Estimates for ideal, clean interfaces

surrogate r²SCAN+rVV10 gives Hf(10-10)/RbDyS2(10-14) (remark: this method failed a lab check: work of separation) a work of separation W_sep of 1.74 J/m^2. surrogate r²SCAN+rVV10 gives AgGaTe2(101)/Ba4As2O(110) a work of separation W_sep of 0.89 J/m^2. surrogate r²SCAN+rVV10 gives ScPt(110)/Ti2InN(0001) a work of separation W_sep of 3.63 J/m^2. surrogate r²SCAN+rVV10 gives InSb(111)A/K2SiF6(111) a work of separation W_sep of 0.24 J/m^2. surrogate r²SCAN+rVV10 gives Fm-3m NiSi2(111) on P-3m1 Ge2Sb2Te5(0001) (remark: this method failed a lab check: work of separation) a work of separation W_sep of 0.48 J/m^2. surrogate r²SCAN+rVV10 predicts that AlInAs2(001) [zincblende (100)]/MgO(100) has a work of separation W_sep of 0.65 J/m^2. surrogate r²SCAN+rVV10 gives I41md NbP(001) on P-6m2 TaN(10-10) a work of separation W_sep of 3.73 J/m^2. surrogate r²SCAN+rVV10 gives Pm-3m LaPb3(111) on R3m Sb2TeSe2(0001) (remark: this method failed a lab check: work of separation) a work of separation W_sep of 0.54 J/m^2. surrogate r²SCAN+rVV10 gives FeAs2(101)/SnF3(100) a work of separation W_sep of 0.57 J/m^2. surrogate r²SCAN+rVV10 gives Li2CeP2(0001)/BaMg2Sb2(0001) a work of separation W_sep of 0.65 J/m^2. surrogate r²SCAN+rVV10 gives I4/mcm Pt3Ge(101) on P4/nmm LaOCl(001) (remark: this method failed a lab check: work of separation) a work of separation W_sep of 0.48 J/m^2. surrogate r²SCAN+rVV10 gives GaGeTe(0001)/Pr2O2S(0001) a work of separation W_sep of 0.42 J/m^2. surrogate r²SCAN+rVV10 gives Cmcm ScGe2(010) on Fm-3m YB12(111) a work of separation W_sep of 3.56 J/m^2. surrogate r²SCAN+rVV10 gives Sc2O2S(0001)/cubic CdSe(100) a work of separation W_sep of 0.4 J/m^2. surrogate r²SCAN+rVV10 gives Ta(110)/CdCl2(0001) (remark: this method failed a lab check: work of separation) a work of separation W_sep of 1.53 J/m^2. surrogate r²SCAN+rVV10 predicts that PtCoO2(0001)/ThS2(001) (remark: this method failed a lab check: work of separation) has a work of separation W_sep of 3.26 J/m^2.